Machine-learning estimates, not calculations

* tetragonal MnIr(112) covered by cubic Co(110): ML-estimated r2SCAN+rVV10 work of separation W_sep 4.4 J/m2
* rhombohedral Ba₂NF(101̄4) covered by tetragonal SeO₂(100): ML-estimated r2SCAN+rVV10 work of separation W_sep 1.03 J/m2